# Estimates from a network trained on simulations for materials that may not exist

When CuSe5 in No. 148 is calculated with ML-HSE06, the formation energy from the elements is 0.0 eV atom⁻¹.